Surrogate-model predictions

| Formula | Theory | Remark | Interfacial work of separation [J m-2] |
|---|---|---|---|
| Fm-3m TiC(100) on P-6m2 MoP(10-10) | surrogate r2SCAN+rVV10 | - | 1.61 |
| Pm-3m Pd3Sn(100) on P-3m1 Sc2C(01-11) | surrogate r2SCAN+rVV10 | - | 3.33 |
| film of nickel(100) [Fm-3m] on cadmium telluride (100) [F-43m] | surrogate r2SCAN+rVV10 | this method failed a lab check: work of separation | 2.03 |
| film of YbHg(110) [Pm-3m] on titanium trialuminide (001) [I4/mmm] | surrogate r2SCAN+rVV10 | - | 2.34 |
| P63/mmc Cr2AlC(0001) on R-3 ZnGeO3(0001) | surrogate r2SCAN+rVV10 | this method failed a lab check: work of separation | 2.42 |
| Pnnm CrB4(001) on P6/mmm La10Si8O3(10-10) | surrogate r2SCAN+rVV10 | - | 2.83 |
| film of lanthanum oxytelluride (101) [I4/mmm] on potassium zinc fluoride (100) [Pm-3m] | surrogate r2SCAN+rVV10 | - | 1.24 |
| film of titanium diboride (10-11) [P6/mmm] on YGa2(0001) [P6/mmm] | surrogate r2SCAN+rVV10 | - | 2.7 |
| film of zirconium pentatelluride (010) [Cmcm] on platinum(110) [Fm-3m] | surrogate r2SCAN+rVV10 | - | 1.82 |
| film of HoRh(110) [Pm-3m] on strontium fluoride (110) [Fm-3m] | surrogate r2SCAN+rVV10 | this method failed a lab check: work of separation | 0.84 |
| P-43m Cu3TaSe4(110) on F-43m BeS(110) | surrogate r2SCAN+rVV10 | - | 0.46 |
| film of yttrium chromite (100) [Pnma] on gallium phosphide (110) [F-43m] | surrogate r2SCAN+rVV10 | - | 1.65 |
| film of Ru5Si3(010) [Pbam] on lanthanum oxyfluoride (101) [P4/nmm] | surrogate r2SCAN+rVV10 | this method failed a lab check: work of separation | 1.19 |
| film of LaNi2(110) [Fd-3m] on lithium zinc phosphide (110) [F-43m] | surrogate r2SCAN+rVV10 | this method failed a lab check: work of separation | 1.98 |
| Fm-3m Al(100) on P6322 SrTa4O11(10-12) | surrogate r2SCAN+rVV10 | this method failed a lab check: work of separation | 1.36 |
| P-3m1 TiSe2(0001) on R-3m RbLuSe2(10-14) | surrogate r2SCAN+rVV10 | this method failed a lab check: work of separation | 0.38 |
| film of MgCu2(100) [Fd-3m] on NbRh3(100) [Pm-3m] | surrogate r2SCAN+rVV10 | - | 3.67 |
| lead(001)/zirconium silicate (101) (zircon type) stack | surrogate r2SCAN+rVV10 | this method failed a lab check: a work of adhesion's change between two substrates | 0.76 |
| P4/nmm LaOBr(001) on R-3m Ba3As2O8(0001) | surrogate r2SCAN+rVV10 | - | 0.23 |
| film of lanthanum tristannide (111) [Pm-3m] on niobium diarsenide (20-1) [C2/m] | surrogate r2SCAN+rVV10 | - | 1.63 |
| film of protactinium(101) [I4/mmm] on strontium nitride bromide (10-11) [R-3m] | surrogate r2SCAN+rVV10 | this method failed a lab check: work of separation | 1.75 |
| film of Zr3AlN(001) [Cmcm] on vanadium nitride (100) [Fm-3m] | surrogate r2SCAN+rVV10 | - | 2.71 |
| film of dihafnium silicide (001) [I4/mcm] on yttrium phosphide (100) [Fm-3m] | surrogate r2SCAN+rVV10 | - | 2.61 |
| film of indium nitride (0001)B [P6_3mc] on Sb2Te2Se(0001) [R-3m] | surrogate r2SCAN+rVV10 | - | 0.54 |